Estimates, from a fitted model

Table. ML-estimated bulk modulus K [GPa].
ZrIrPb$_{2}$ intermetallic | 110
BeBa3Se4 | 43
Co0.27Ru0.73O2 | 240
Al$_{2.01}$SiO$_{4.95}$F$_{1.05}$H$_{0.43}$ | 160
InS3 | 30
cesium zirconium chloride Cs$_{2}$Zr$_{7}$Cl$_{18}$ | 25
As4H4NClO6 | 25
yttrium copper oxide YCu$_{2}$O$_{4}$ | 160
lanthanum europium gold oxide La$_{0.75}$Eu$_{2.25}$AuO$_{6}$ | 130
cesium gold bromide Cs$_{3}$Au$_{2}$Br$_{9}$ | 12
Cd2 Ni1 O2 S2 Sr2 | 68
Sc5Hf3N8 | 230
C1 Ge1 | 200
potassium iron technetium oxide KFe$_{2}$TcO$_{7}$ | 60
cesium europium iron phosphide CsEuFe$_{4}$P$_{4}$ | 58
Rb2TeMo3O12 | 41
Co2Pd3O8 (space group C2/m) | 150
Ca4ZrPd6O12 | 140
N1 Pt1 S1 | 90
Al4 B4 C3 Dy2 Lu2 | 140
ReP (space group I41md) | 250
Sr$_{0.99}$Ba$_{0.01}$FSbS$_{2}$ (space group #129) | 45
iron yttrium nickel silicide Fe$_{0.97}$Y$_{0.03}$NiSi | 180
Na1.83Au0.17Se2 | 23